Compound  Space group  System  Theory  Remark  Result
CoPdBi  P-6m2  (21-31) surface  ML-r2SCAN  -  surface energy γ 0.64 J m⁻²
UCoIn  Pnma  (101) surface  ML-r2SCAN  -  surface energy γ 1.18 J m⁻²
Co3IrPt5  No. 44  -  ML-r2SCAN  -  G 101 GPa
amorphous GaGeTe (atomic ratio Ga:Ge:Te = 6:8:86)  -  -  ML-r2SCAN+D3  a learned potential made the glass  formation energy per atom 0.04 eV atom⁻¹
Fe4CoB3  No. 42  -  ML-r2SCAN  -  G 142 GPa
Cr3C2(001)/NiAl(110)  -  -  ML-r2SCAN+rVV10  this method failed a lab check  interface separation energy 3.95 J m⁻²
amorphous Bi–Zr–O (22.2 at.% Bi, 14.8 at.% Zr and 63 at.% O)  -  -  ML-r2SCAN+rVV10  a learned potential made the glass  formation energy per atom -2.34 eV atom⁻¹
Cu2IrB2  Pnnm  (010) surface  ML-r2SCAN  -  surface energy γ 1.77 J m⁻²
Li4PuO5  No. 87  -  ML-r2SCAN+U  -  effective mass of holes 10.2 m₀
2L-AuBr  -  -  ML-r2SCAN+rVV10  this method failed a lab check  separation work 0.255 J m⁻²
GaF3·2H2O  P21/c  -  ML-HSE06  -  ion-clamped dielectric constant 2.13
Be3Sn2O7  No. 8  (0 1 0) surface plane, from the bulk band edges  ML-r2SCAN  -  ionization potential 7.54 eV